Calculated results with some random noise added

Q: What does approximate HSE give for He_i migration in corundum aluminum oxide (net charge 0)?
A: The three-dimensional migration energy is 2.1 eV.

Q: What does approximate HSE give for In on Hf's site next to N on O's site in monoclinic HfO2 (P21/c)?
A: The association energy (positive means attraction) for neutral pair from neutral constituents is 1.82 eV.

Q: What does approximate HSE give for a vacancy–Cl defect pair (v_O–Cl_O) in monoclinic zirconium dioxide?
A: The association energy (positive means attraction) for Cl_O⁰ + v_O⁻ → (Cl_O–v_O)⁻ is 0.29 eV.

Q: What does approximate HSE give for interstitial N next to interstitial N in wurtzite AlN (P63mc)?
A: The (-/2-) level relative to the valence band maximum is 3.75 eV.

Task: estimate the approximate HSE result for a titanium–oxygen divacancy (v_Ti–v_O) in anatase titania (remark: the host may rearrange around v_O–v_Ti(+2); a lower state of v_O–v_Ti(+2) may be missing; the host may rearrange around v_O–v_Ti(+1)).
Answer: (2+/+) level relative to the valence band maximum 1.5 eV

Q: What does approximate HSE give for a N–As defect pair (N_C–As_C) in carbon (Fd-3m)?
A: The (2+/+) level relative to the valence band maximum is 1.42 eV.

Task: estimate the approximate HSE result for a Se–Au defect pair (Se_Si–Au_Si) in silicon.
Answer: association energy (positive means attraction) for Au_Si⁻ + Se_Si⁺ → (Au_Si–Se_Si)⁰ 1.71 eV

Q: What does approximate HSE give for a Zn–As defect pair (Zn_Ga–As_N) in gallium(III) nitride (remark: As_N–Zn_Ga can rearrange into a lower defect)?
A: The (+/0) level relative to the valence band maximum is 0.52 eV.